# Predictions of a model fitted to DFT for known or invented materials

compound	symmetry	theory	remark	maximum zone-center phonon frequency (no LO-TO splitting) [cm⁻¹]
FrAlF₄	#62	ML-r²SCAN+rVV10	without LO-TO splitting	737
SrGaPO	#186	ML-DFT (r2SCAN)	without LO-TO splitting	644
RbNbWO₆	#74	ML-DFT (r2SCAN)	without LO-TO splitting	970
BeCd₂S₃	#36	ML-hybrid DFT (HSE06)	without LO-TO splitting	526
CaMg₃Co₈Pt₄O₂₄	#19	ML-DFT (r2SCAN)	without LO-TO splitting	729
Y₂CrPtF₁₁	#166	ML-r²SCAN+U	without LO-TO splitting	637
Li₂PbPdF₈	#82	ML-PBE0	without LO-TO splitting	564
Ba4ZrIr3O12	R-3m	ML-DFT (r2SCAN)	without LO-TO splitting	765
Sr₁₁La₂Zn₃Ru₆O₃₂	#8	ML-DFT (r2SCAN)	without LO-TO splitting	778
Na2RuGe2O7	P-1	ML-DFT (r2SCAN)	without LO-TO splitting	855
CrGa2Fe5O14	C2/c	ML-DFT (r2SCAN)	without LO-TO splitting	738
ordered K₁.₂Rb₀.₈MoSO₃	#5	ML-DFT (r2SCAN)	without LO-TO splitting	961